Values estimated by a neural network:

When CrTa17N9 (space group Cm) is calculated with ML-r2SCAN (remark: without LO-TO splitting), the highest Γ-point phonon frequency is 634 cm-1.